crystal  symmetry  case  theory  remark  energy of defect formation with the Fermi level at the gap centre [eV]
CaSnO3  R-3  Br on O's site, in the growth that favours it most  ML-r²SCAN with HSE06 band edges  further charges may be stable  1.53